# Machine-learning estimates for known or invented materials

When monoclinic K3Sc5UAlTe12 (#15) is calculated with ML-r2SCAN+rVV10, the isotopically pure average lattice thermal conductivity at 300 K (r2SCAN, BTE) is 1.00 W m-1 K-1.